Sr11Ga4Sn3 (space group P-31c, trigonal)
functional: ML-HSE06
estimated VBM–CBM gap: 0.00 eV

Tl3Sb2YS6 (space group C2/m, monoclinic)
functional: ML-HSE06
estimated VBM–CBM gap: 1.23 eV

Mg3TiAl2Fe4Co2 (space group P1, triclinic)
functional: ML-HSE06
estimated VBM–CBM gap: 0.00 eV

SeS (space group Fddd)
functional: ML-HSE06
estimated VBM–CBM gap: 2.10 eV

Ba3HfPdO6 (space group C2/m)
functional: ML-HSE06
estimated VBM–CBM gap: 3.31 eV

LiScMo2O8 (space group P-3m1, trigonal)
functional: ML-HSE06
estimated VBM–CBM gap: 5.10 eV

Tl2PuI4Br2 (space group C2/m, monoclinic)
functional: ML-HSE06
estimated VBM–CBM gap: 1.36 eV

Cu8Zn3Si (space group P1, triclinic)
functional: ML-HSE06
estimated VBM–CBM gap: 0.00 eV

La2Zr3ScMn2Se8 (space group Pm)
functional: ML-GW (G0W0@r2SCAN)
estimated VBM–CBM gap: 0.28 eV

MnZrNbO6 (space group P42nm, tetragonal)
functional: ML-HSE06
estimated VBM–CBM gap: 2.71 eV

NaPdF3 (space group Amm2)
functional: ML-HSE06
estimated VBM–CBM gap: 3.04 eV

Bi3Sb2AsP6O24 (space group Pm, monoclinic)
functional: ML-HSE06
estimated VBM–CBM gap: 4.28 eV

Mg27Cd8PoO36 (space group Pm, monoclinic)
functional: ML-HSEsol
estimated VBM–CBM gap: 1.30 eV

NaTl2In3I6 (space group C2/m, monoclinic)
functional: ML-HSE06
estimated VBM–CBM gap: 2.13 eV

AgCd2AlTeS3 (space group Pmn21, orthorhombic)
functional: ML-HSE06
estimated VBM–CBM gap: 2.04 eV

CoRuF5 (space group Pmmn)
functional: ML-HSE06
estimated VBM–CBM gap: 2.58 eV